Surrogate-model predictions for known or invented materials (not simulated directly)

ML-r²SCAN run on (001) triclinic Bi4CaO8 surface in P-1 finished: IP = 4.60 eV